{"compound": "Zn0.6875Cd0.3125S0.3125Se0.6875/ZnSe1−xTex (x = 0.0625) heterostructure grown on Ge(110)", "method": "ML-HSE06 + spin-orbit coupling", "estimated energy gap of Zn0.6875Cd0.3125S0.3125Se0.6875 [eV]": 2.12}
{"compound": "InxAl1−xAs (x = 0.875)/In0.1875Al0.8125As0.8125Sb0.1875 heterostructure grown on InSb(001)", "method": "ML-HSE06 + spin-orbit coupling", "estimated energy gap of In0.875Al0.125As [eV]": 0.108}